Compound  Functional  Remark  W_sep [J m-2]
Cu(001) on SrSnO3(001) (orthorhombic perovskite structure)  ML-r2SCAN+rVV10  this method failed a lab check  1.61
CoAl(110) on Mg-terminated KMgF3(001)  ML-r2SCAN+rVV10  this method failed a lab check  0.46
Ru(0001) on OsB2(110)  ML-r2SCAN+rVV10  this method failed a lab check  4.77
Ir(111) on VSi-terminated V3Si(001)  ML-r2SCAN+rVV10  this method failed a lab check  5.37
Nb(110) on Ni2B(101)  ML-r2SCAN+rVV10  this method failed a lab check  4.87
K(110) on ZnTiO3(10−14)  ML-r2SCAN+rVV10  this method failed a lab check  0.84
Ag(111) on HfC(110)  ML-r2SCAN+rVV10  this method failed a lab check  2.61
Sb(0001) on AlPO4(10−12)  ML-r2SCAN+rVV10  this method failed a lab check  0.19